ML estimates for real and hypothetical materials (not simulated directly)

At the ML-r²SCAN+rVV10 with HSE06 band edges level, the tetragonal NiF2(101)/rhombohedral Al2O3(01-12) heterojunction shows a valence band lineup (NiF2 measured from Al2O3) of 0.09 eV. According to ML-r²SCAN, H2 O10 Se2 Si1 Sr3 (P2_1/c, No. 14) has an effective mass of a hole (m*h) of 9.7 mₑ. According to ML-r²SCAN+rVV10, Ge57Sb25As18 glass (remark: a learned potential made the glass) has a formation energy relative to the pure elements of 0.15 eV/atom. At the ML-r²SCAN+rVV10 with HSE06 band edges level, Mo(110) on LiF(001) (rock salt structure) shows a φBn of 5.89 eV. At the ML-r²SCAN with HSE06 band edges level, As(Se) in S1 Se7 Zn8 (F-43m, No. 216) (optimal growth conditions for forming the defect) (remark: further charges may be stable) shows a formation energy for EF in the middle of the band gap of 0.52 eV. According to ML-r²SCAN+rVV10, orthorhombic Pd3S(001)/orthorhombic Sr2Nb2O7(010) (remark: this method failed a lab check) has a work of separation of 0.92 J/m². According to ML-r²SCAN, amorphous Ge27Sb43S15Te15 (remark: a learned potential made the glass) has a static relative permittivity of 33.9. According to ML-r²SCAN, As2 Ca1 Mo2 O12 (P2_1/c, No. 14) (at T = 300 K) has a κ_lat without phonon-isotope scattering of 1.75 W/(m·K).